Li2Zr2Co2TlSb (I-42d) by ML-r²SCAN+rVV10 => bulk modulus K 122 GPa
Ge2Sb3 (R-3m) by ML-PBEsol => bulk modulus K 52 GPa